Read every value below as a machine-learned estimate of what the stated method would give, not as a calculation or measurement. Some random noise has been added.

Note on the oxygen–zinc complex (O_i–Zn_i) in zinc-blende Si0.5Ge0.5 (an ordered alloy): binding energy (neutral defects, positive = bound) with ML-estimated hybrid DFT (HSE06) is 1.0 eV.
According to ML-estimated hybrid DFT (HSE06), the interstitial detachment energy (cost of moving the added interstitial far from the cluster, all species neutral) for zirconium at an interstitial site bound to a dopant-vacancy complex of composition C4V in diamond cubic elemental silicon equals about 5.1 eV.
The trapping energy (energy released when the neutral cluster binds one more neutral interstitial) that ML-estimated hybrid DFT (HSE06) assigns to copper at an interstitial site trapped by a vacancy decorated with one Al on adjacent substitutional sites in diamond-cubic Ge (Fd-3m) is 2.73 eV.
Question: For the complex formed when one ruthenium atom in an interstitial position joins the Ga3V complex in diamond-cubic Ge, what is the incremental binding energy (separate cluster and interstitial minus the combined complex, all neutral) in ML-estimated hybrid DFT (HSE06)? Answer: 3.2 eV.
Modelling an interstitial hydrogen atom held at a vacancy decorated with three C on adjacent substitutional sites in diamond-cubic Ge (Fd-3m) with ML-estimated hybrid DFT (HSE06), one finds that the interstitial binding energy (relative to the existing neutral cluster and a distant neutral interstitial, positive if bound) is 3.3 eV.
Note that the ML-estimated hybrid DFT (HSE06) pair binding energy (neutral defects, positive means attraction) for Co$_{\mathrm{Si}}$-Bi$_{\mathrm{Si}}$ in diamond cubic Si (Fd-3m) is about 1.7 eV.
Note on a complex of substitutional Be on the Si site and substitutional Cr on the Si site (Be$_{\mathrm{Si}}$–Cr$_{\mathrm{Si}}$) in zinc-blende Si$_{0.5}$Ge$_{0.5}$ (ordered alloy): binding energy (neutral pair from neutral constituents, > 0 is attractive) with ML-estimated hybrid DFT (HSE06) is 0.5 eV.
The capture energy (drop in energy on adding one neutral interstitial to the neutral cluster) that ML-estimated hybrid DFT (HSE06) assigns to a vacancy with two Al on neighbouring lattice sites in diamond cubic Si after capturing an extra lithium atom between lattice sites is 1.03 eV.
Our ML-estimated hybrid DFT (HSE06) estimate of the binding energy (positive if they attract) (between neutral defects) for Ru on Ge's site next to interstitial Au in zinc-blende SiGe (F-43m, an ordered alloy) is 2.0 eV.
Here the complex binding energy (positive means attraction) for neutral pair from neutral constituents for the Nb–F complex (Nb_Si–F_i) in silicon-I is given by ML-estimated hybrid DFT (HSE06) as 2.2 eV.
The pairing energy (positive means attraction) for neutral pair from neutral constituents obtained with ML-estimated hybrid DFT (HSE06) for a nickel interstitial defect adjacent to a niobium interstitial defect (Ni_{i}–Nb_{i}) in Si (silicon) is 1.0 eV.
In the case of Nb on Si's site next to S on Si's site in diamond cubic Si (Fd-3m), the binding energy Eb (neutral defects, positive means attraction) from ML-estimated hybrid DFT (HSE06) is 2.19 eV.
Note that the ML-estimated hybrid DFT (HSE06) incremental interstitial binding energy for a vacancy decorated with four Al on adjacent substitutional sites in diamond cubic Si (Fd-3m) after capturing an interstitial silver atom (remark: all defects neutral) is 2.7 eV.
